All results below come from a machine-learned surrogate that estimates what the named method would give; none is a calculation or measurement. Some random noise has been added.

Within the ML-r2SCAN approximation, the relaxed work of adhesion for the interface between Pt(111) and lithium niobate-type LiNbO3(11-20) containing C at 0.83 monolayer coverage (remark: not checked against measurements) takes the value 0.8 J/m².
Density functional theory with ML-HSE06 puts the defect-defect binding energy for tetragonal SrTiO3 with the W-on-Ti substitution sitting right next to a single Ni interstitial (remark: all defects neutral) at 2.19 eV.
The predicted pairwise binding energy for the 1NN complex of a single F atom replacing O with one As atom in place of a host O atom in rutile TiO2 (remark: all defects neutral), using ML-HSE06, is about 1.1 eV.
Using ML-HSE06, we find that the defect-pair binding energy (all species neutral, positive for attraction) for the Hf_Ge substitutional defect and substitutional Br on the Ge site on neighbouring sites in germanium is 2.4 eV.
As for the Pt3Sn(111)/Pd-ended delafossite-type PdCoO2(0001) junction incorporating O at an areal density of 7.9 nm^-2 (remark: this method has passed no lab check, and failed one on pairs that react), the work of separation after relaxation with ML-r2SCAN+rVV10 comes out at about 2.7 J/m2.
